# ML estimates (not simulated directly)

Crystal, Space group, Functional, Remark, Result
B2 YAg (110) covered by orthorhombic YSi (010), -, ML-r2SCAN+rVV10, this method failed a lab check, ideal work of separation (W_sep) 1.81 J m⁻²
interface between Eu and AlN (0001̄), -, ML-DFT-r2SCAN, -, interfacial energy 1.08 J m⁻²
RbZrS5, P21/c, "ML-HSE06, on the structure from r2SCANh", -, optical dielectric constant ε∞ calculated with HSE06 4.90
"Er5Si3 on Si(001), with segregated Y", -, ML-DFT-r2SCAN, -, interfacial energy 0.35 J m⁻²
interface between CoSn₂ and CdSe (101̄0), -, ML-DFT-r2SCAN, -, interfacial energy 0.44 J m⁻²
HfZr₃F₂(202̄1) surface, "P3̄m1, #164", an ML model of the study of adsorption in HSE06+D4 (starting from r2SCAN+D4's structures), -, HSE06-D4 adsorption energy of CO -3.29 eV
interface between Ti₅Si₃ and β-Ga₂O₃ (001), -, ML-r2SCAN with HSE06 band edges, this method failed a lab check, electron injection barrier -0.03 eV
β-AlInₓGa₁₋ₓO₃ (x = 0.25)/β-AlₓIn₁₋ₓGaO₃ (x = 0.5) on a (001) β-AlIn₀.₂₅Ga₀.₇₅O₃ substrate, -, an ML model of a dielectric-dependent hybrid+SOC, this method failed a lab check, valence band offset (β-AlIn₀.₂₅Ga₀.₇₅O₃ relative to β-Al₀.₅In₀.₅GaO₃) -0.39 eV